Neural-network predictions

crystal & space group & theory & estimated derivative of the smallest direct gap with respect to ln V [eV] \\
\hline
SrHfSnS5 & P21/m & ML-DFT (r2SCAN) & 0.8 \\
BaLaMgSbO6 & F-43m & ML-DFT (r2SCAN) & -7.7 \\